Q: What does ML-r²SCAN with HSE06's shift give for amorphous Pb76Zr14Al10 oxide (remark: a learned potential made the glass; this method failed a lab check)?
A: The estimated Tauc gap energy ET is 2.8 eV.

Task: estimate the ML-r²SCAN+rVV10 with HSE06 band edges result for Cd(0001) on orthorhombic perovskite-type YAlO3(001).
Answer: ΦBn 3.3 eV

Q: What does an ML model of a learned potential give for glassy Se0.32Sb0.28S0.26Ta0.14?
A: The density ρ is 5.0 g cm⁻³.

Task: estimate the ML-r2SCAN meta-GGA result for melt-quenched amorphous Fe0.73P0.13W0.09B0.05 (remark: a learned potential made the glass).
Answer: density ρ 8.6 g cm⁻³